Estimates, from a fitted model

ML-estimated bulk modulus of Fe0.97Ni0.03 is 161 GPa at RT.

The room-temperature ML-estimated compression modulus in P4Fe6O19 is 136 GPa.